Please note that all values here are machine-learned estimates of the indicated method's results, not actual calculations or measurements. Some random noise has been added.

ML-estimated HSE06 hybrid DFT predicts the binding energy (positive if they attract) (between neutral defects) for the zirconium–vacancy complex (Zr_i–V_O) in beta-gallium oxide to be 0.9 eV.
Note on the (As_{Zn}–Mnᵢ) defect complex in ZnO: pairing energy (energy cost of separating the pair) for neutral defects with ML-estimated HSE06 hybrid DFT is 2.3 eV.
With the ML-estimated HSE06 hybrid DFT functional, the binding energy (positive if they attract) (between neutral defects) for H on O's site next to interstitial Sc in α-quartz SiO2 (P3221) works out to 2.4 eV.
With exchange and correlation described by ML-estimated HSE06 hybrid DFT, the neutral-state binding energy for a pair of adjacent defects in ML MoSe2 comprising an added O atom on top of the layer and a single P atom replacing Se is 2.6 eV.
In the ML-estimated HSE06 hybrid DFT description of the V_As-Ta_In associate in CuAu-I ordered As2GaIn (No. 115, chemically ordered alloy), the binding energy Eb (isolated defects minus complex) for neutral pair from neutral constituents is 0.49 eV.
